According to ML-r2SCAN, UGeTe4 (Cmc21) has a Tr(κ_L)/3 of the isotopically pure material at 300 K (BTE, r2SCAN functional) of 1.78 W/m·K. According to ML-r2SCAN, CrGe2 (P6222) has a Tr(κ_L)/3 of the isotopically pure material at 300 K (BTE, r2SCAN functional) of 5.7 W/m·K.